## GaCo6Ir10 (I4/mmm, No. 139), (301) surface plane
ML-DFT-r2SCAN results
work function: 5.20 eV

## C2H8WBaF2O4 (P2_1/c, No. 14)
ML-r²SCAN+rVV10 results
mean electron effective mass: 21.6 electron masses

## Hf2MoCo (P4/mmm)
ML-DFT-r2SCAN results
bulk modulus: 153 GPa

## Nb6Mn5Rh (Immm, No. 71)
ML-DFT-r2SCAN results
plasma frequency: 4.10 eV

## ordered Sr2In0.5Al0.5AsS2 (Cm, No. 8)
ML-DFT-r2SCAN results
electronic permittivity by r2SCAN: 5.99

## yttrium fluoride (111) (β-YF3 type)/bismuth(0001) interface
ML-r²SCAN+rVV10 results
remark: this method failed a lab check
work of separation: 0.26 J/m²

## junction between Ga0.625In0.375As and Al0.6875Ga0.3125As0.9375P0.0625 (substrate: GaAs0.8125Sb0.1875(001))
ML-HSE06 with spin–orbit coupling results
remark: this method failed a lab check
hole barrier from the first layer into the second: 0.42 eV

## (Y2O3)0.35(Al2O3)0.276(SiO2)0.374 glass
ML-DFT-HSE06 results
remark: a learned potential made the glass
predicted gap with tail states: 5.46 eV

## CsNiBi (P4/nmm)
ML-DFT-r2SCAN results
formation energy: -0.13 eV per atom

## orthorhombic barium zinc fluoride (010)/tetragonal AlInAs2(100) [zincblende (110)]
ML-r²SCAN+rVV10 with HSE06 band edges results
valence offset (film less substrate): -5.35 eV

## Ba3Li4S (P1, No. 1)
ML-HSEsol results
formation energy: -0.53 eV per atom

## Li4CrO4 (Cmcm), (111) surface, from the bulk band edges
ML-DFT-HSE06 results
ionization potential: 4.85 eV

## Ba3Mg4Pd4 (Immm, No. 71)
ML-DFT-r2SCAN results
plasma frequency: 3.25 eV

## HfV2F8 (C2/m, No. 12)
ML-r²SCAN+U results
shear modulus: 25.4 GPa

## orthorhombic red lead (100)/trigonal silica(01-11)
ML-r²SCAN+rVV10 with HSE06 band edges results
valence offset (film less substrate): 2.24 eV

## HfGeO4 (Cmmm, No. 65)
ML-r²SCANh results
static dielectric constant: 24.4